Surrogate-model predictions

P63/mmc Er(0001) on Pm-3m Ti3AlC(111) by surrogate r2SCAN+rVV10 => interface separation energy 3.7 J m-2
orthorhombic silicon disulfide (110)/cubic gallium phosphide (110) by surrogate r2SCAN+rVV10 => interface separation energy 0.2 J m-2
cubic carbon(111)/tetragonal copper gallium sulfide (110) by surrogate r2SCAN+rVV10 => interface separation energy 1.8 J m-2
Pm-3n Nb3Pt(111) on P63/mmc CuS(0001) by surrogate r2SCAN+rVV10 => interface separation energy 4.3 J m-2
cubic aluminum arsenide (100)/orthorhombic strontium pyrotantalate (010) by surrogate r2SCAN+rVV10 => interface separation energy 1.2 J m-2
cubic SrPd2(110)/cubic Pd3Sn(110) by surrogate r2SCAN+rVV10 => interface separation energy 3.2 J m-2
P-6m2 MoC(10-10) on Fm-3m Rb2Te(110) by surrogate r2SCAN+rVV10 (remark: this method failed a lab check: work of separation) => interface separation energy 0.7 J m-2
cubic germanium(110)/tetragonal zinc indium selenide (100) by surrogate r2SCAN+rVV10 => interface separation energy 1 J m-2
tetragonal zirconium dihydride (101)/orthorhombic zirconium disilicide (021) by surrogate r2SCAN+rVV10 => interface separation energy 2.6 J m-2
cubic rubidium fluoride (100)/hexagonal molybdenum diselenide (0001) by surrogate r2SCAN+rVV10 => interface separation energy 0.3 J m-2
I4/m Ti5Se4(110) on Fd-3m Ge(111) by surrogate r2SCAN+rVV10 (remark: this method failed a lab check: work of separation) => interface separation energy 1.1 J m-2
cubic PtAl(111)/orthorhombic zirconium pentatelluride (010) by surrogate r2SCAN+rVV10 => interface separation energy 1.2 J m-2